Estimated by a model fitted to DFT

α-Al2O3, one Ga atom in place of a host Al atom in the first coordination shell of substitutional Cu on the Al site / ML-predicted HSE06 / E_B (neutral): 0.09 eV
AlAs, +4 state of the Zr interstitial, zinc-blende / surrogate HSE06 / diffusion barrier: 2.3 eV
SiC (space group P63mc), substitutional W on the C sublattice diffusing with a C vacancy carrying total charge +1, 4H / ML-predicted r2SCAN / migration barrier: 4.97 eV
monoclinic HfO2, F_O-Te_O complex / surrogate HSE06 (remark: shallow levels aren't counted) / ε(+1/-1) referenced to the valence band edge: 5.06 eV
diamond, P occupying one C site adjacent to Sc at a site normally held by C / ML-HSE06 (remark: shallow levels aren't counted) / distance of the +2/+1 level below the conduction band: 4.77 eV
α-quartz SiO2, first-neighbour pair formed by As at a site normally held by Si and P at a site normally held by O / estimated HSE06 (remark: shallow levels aren't counted) / transition level below conduction band (0/-2): 1.85 eV
sinoite (Si2N2O), P on N's site next to interstitial Cu / surrogate HSE06 (remark: shallow levels aren't counted) / thermodynamic +1/-1 level above the valence band: 4.52 eV
hafnon, HfSiO4, In_Si-V_O pair / ML-HSE06 / energy released by the reaction In_Si(-1) + v_O(-1) → In_Si–v_O(-2): 1.28 eV
monoclinic ZrO2, nearest-neighbor pair of tungsten substituting for zirconium and tellurium replacing an oxygen atom / estimated HSE06 / stabilization energy of the pair in Te_O(-2) + W_Zr(-1) → Te_O–W_Zr(-3): 1.21 eV
wurtzite AlN (space group P63mc), complex of a Fe_Al substitution and Sn at an Al site / ML-HSE06 / binding energy (positive if they attract) (Fe_Al(-1) + Sn_Al(-1) → Fe_Al–Sn_Al(-2)): -0.11 eV
wurtzite GaN (space group P63mc), Ag on Ga's site next to interstitial Li / ML-estimated HSE06 / binding energy with pair and constituents neutral: 3.16 eV
diamond cubic Si, Co_i defect with the Pd-on-Si substitution as its nearest neighbour / ML-HSE06 / binding energy associated with Pd_Si(-1) + Co_i(+1) → Pd_Si–Co_i(0): 0.97 eV
rutile GeO2, extra, interstitial H atom paired with a H atom at an interstitial site / ML-HSE06 (remark: shallow levels aren't counted) / energy of the +2/0 transition above the valence band top: 3.52 eV
Hf0.5Zr0.5O2 in hafnia's polar orthorhombic form, with Hf and Zr in alternate (001) planes, O at an interstitial site as a nearest neighbour of the Mg-on-Zr substitution / ML-HSE06 / pair binding energy at total charge -4: -0.12 eV
crystalline InGaZnO4, with Ga and Zn ordered in rows, nearest-neighbor pair of Ti in place of one In atom and N in place of one O atom / surrogate HSE06 (remark: shallow levels aren't counted) / (+1/0) level measured from the valence band maximum: 1.44 eV
ZnSe (space group F-43m), vacancy-mediated carbon diffusion, zinc-blende, on Se's site, paired with a vacancy of Se, charge -2 / ML-predicted r2SCAN / migration barrier: 2.39 eV